Estimates for ideal, clean interfaces

We ran estimated r2SCAN+rVV10 on a BaF2(111)/CuBS2(103) stack and found that its work of separation is 0.4 J/m².